Estimates, from a fitted model

ML-estimated Debye temperature [K]
K0.17Sr0.83Fe2As2, 265
Co1.3Mo0.7, 479
GdORe2Si, 302
Ca3Ce2In12Si2As11, 226
Ge3Ir, 291
Y3Ir0.59Ga0.41, 232
CK2O10Se3, 261
BMgSn, 357
InNbNi2, 231
CsSb2, 132
Ca2Li3O6Sb, 554
O2P2Sr2W3, 312
NaSb3Cl9F19, 165
CrS4V2, 414
Ta0.85W0.15Se2 (R3m), 203
In12LaOs4, 237
CeAlZn, 279
Ge0.42Mo0.58, 469
Ga2Ru2S7, 320
TaSe1.4S0.6, 203
Ti3Al0.65Ga0.35 (P63/mmc), 467
YVIr, 261
DyIrP, 266
Cu2.1Zn1.02Ge0.77Si0.2Te0.2Se3.8, 266
AlGeTi2, 471
AlEr5Ge2, 268
Ba2Co9B6 (R-3c), 471
P0.3La0.7FeIn5, 216
Xe0.3Ca0.7, 193
B4Fe4Y, 614
Pt6Mo6N, 365
EuSn, 196